Machine-learning estimates, not calculations

{"formula": "4H-SiC", "case": "complex of Mo at a site normally held by C and Au substituting for Si at nearest-neighbour separation", "xc": "ML-predicted HSE06", "remark": "shallow levels aren't counted", "ε(+1/0) − E_V [eV]": 0.85}
{"formula": "α-quartz SiO2", "case": "Sn on Si's site next to interstitial K", "xc": "ML-estimated HSE06", "binding energy of the +1 complex [eV]": 0.22}
{"formula": "quartz-type GeO2", "case": "Al on Ge's site next to Se on O's site", "xc": "ML-predicted HSE06", "remark": "shallow levels aren't counted", "(0/-1) level measured from the valence band maximum [eV]": 2.92}
{"formula": "C", "sg": "Fd-3m", "case": "complex of the C_i defect and substitutional Sr on the C site at nearest-neighbour separation", "xc": "estimated HSE06", "remark": "shallow levels aren't counted", "transition level above valence band (+1/0) [eV]": 1.87}
{"formula": "bixbyite In2O3", "sg": "Ia-3", "case": "single Li atom replacing In in the first coordination shell of the Mo_In substitutional defect", "xc": "ML-HSE06", "remark": "shallow levels aren't counted", "+1/0 level, VBM-referenced [eV]": 2.42}
{"formula": "beta-Ga2O3", "case": "1NN complex of C occupying one O site with Fe occupying one Ga site", "xc": "ML-HSE06", "remark": "shallow levels aren't counted", "transition level above valence band (+4/+3) [eV]": 1.66}
{"formula": "diamond-cubic Ge", "sg": "Fd-3m", "case": "complex of a Na interstitial and an O interstitial", "xc": "ML-HSE06", "binding energy of the +1 complex [eV]": 0.37}
{"formula": "ZnS", "sg": "F-43m", "case": "Co atom at an interstitial site in the +2 charge state, zinc-blende", "xc": "ML-predicted HSE06", "hopping barrier for long-range diffusion [eV]": 0.57}
{"formula": "zinc-blende AlAs", "case": "Cu_i defect immediately neighbouring substitutional S on the As site", "xc": "ML-predicted HSE06", "remark": "shallow levels aren't counted", "position of the +2/0 level above the VBM [eV]": 1.37}
{"formula": "2H-MoS2", "sg": "P63/mmc", "case": "extra Na atom between lattice sites next to the Mo monovacancy", "xc": "ML-HSE06", "remark": "shallow levels aren't counted", "(-1/-2) level measured from the valence band maximum [eV]": 0.86}
{"formula": "zinc-blende GaP", "case": "one Y atom in place of a host Ga atom and a vacancy left by a missing Ga atom side by side", "xc": "ML-HSE06", "pair binding energy at total charge 0 [eV]": 0.43}
{"formula": "litharge-type SnO", "case": "mobile interstitial Br with charge -1", "xc": "estimated HSE06", "migration barrier [eV]": 0.26}
{"formula": "HfSiO4", "sg": "I41/amd", "case": "Ti on interstitial sites in charge state +1, zircon-type", "xc": "estimated r2SCAN", "hopping barrier for long-range diffusion [eV]": 0.7}
{"formula": "2H-WSe2", "sg": "P63/mmc", "case": "Be on W's site next to Cl on Se's site", "xc": "ML-estimated HSE06", "neutral-state association energy [eV]": 2.26}
{"formula": "monoclinic ZrO2", "case": "Na at an interstitial site and the Ta_Zr substitutional defect on neighbouring sites", "xc": "estimated HSE06", "complex binding energy, Ta_Zr(0) + Na_i(+1) → Ta_Zr–Na_i(+1) [eV]": 0.15}
{"formula": "ZnO", "sg": "P63mc", "case": "vanadium migration by the interstitial mechanism, wurtzite, charge +4", "xc": "surrogate r²SCAN", "migration barrier [eV]": 1.38}
{"formula": "silicon", "case": "1NN complex of a single Ga atom replacing Si with Pd substituting for Si", "xc": "estimated HSE06", "fixed-charge binding energy (q = 0) [eV]": 0.8}
{"formula": "fcc Pt", "case": "Pt-site Ag with an adjacent Pt vacancy", "xc": "ML-r2SCAN", "diffusion barrier [eV]": 1.49}
{"formula": "wurtzite AlN", "sg": "P63mc", "case": "first-neighbour pair formed by a single Ta atom replacing Al and a single Fe atom replacing Al", "xc": "ML-predicted HSE06", "binding energy (positive if they attract) (Fe_Al(0) + Ta_Al(+2) → Fe_Al–Ta_Al(+2)) [eV]": 0.05}
{"formula": "alpha-beryllium oxide", "case": "vanadium interstitial neighboring the vanadium interstitial", "xc": "ML-predicted HSE06", "complex binding energy (neutral pair from neutral constituents, energy cost of separating the pair) [eV]": 2.42}
{"formula": "zinc-blende GaAs", "case": "substitutional Li on the Ga site as a nearest neighbour of a single Sn atom replacing Ga", "xc": "surrogate HSE06", "neutral binding energy [eV]": 1.64}
{"formula": "Al2O3", "sg": "C2/m", "case": "interstitial Co diffusion, θ-phase, charge +1", "xc": "estimated HSE06", "migration enthalpy [eV]": 0.27}
{"formula": "wurtzite GaN", "sg": "P63mc", "case": "Y on the Ga sublattice immediately neighbouring the V_Ga defect", "xc": "ML-HSE06", "binding energy of the pair in charge state -1 [eV]": 0.53}
{"formula": "rutile TiO2", "sg": "P42/mnm", "case": "Al in place of one Ti atom paired with a Lu atom occupying a Ti site", "xc": "ML-predicted HSE06", "charge-conserving binding energy for Al_Ti(-1) + Lu_Ti(-1) → Al_Ti–Lu_Ti(-2) [eV]": -0.02}